# Values estimated by a neural network for materials that may not exist

ML-DFT (r2SCAN) run on monoclinic La₃Co₇B₂ in C2/m, monoclinic, single Co ↔ La site swap, charge: 0 finished: total energy change on exchanging the positions of two nearby atoms = 3.00 eV
ML-DFT (r2SCAN) run on Al₂O₃ with a largely disordered WPt metal gate (remark: a learned potential made the glass) finished: rigid work of separation = 2.43 J/m²